Surrogate-model predictions

Calculations on As on Si's site next to Br on O's site in α-quartz SiO2 (P3221) with ML-estimated HSE06 hybrid DFT (remark: shallow levels aren't counted) yield a (0/−2) level relative to the valence band maximum of 6.87 eV.

With surrogate HSE06 hybrid DFT, we obtain for the arsenic-chlorine pair (As_{C}–Cl_{C}) in 3C-SiC (F-43m) a complex binding energy (energy cost of separating the pair) for (As_{C}-Cl_{C})^{+3} formed from As_{C}^{+1} + Cl_{C}^{+2} of -0.84 eV.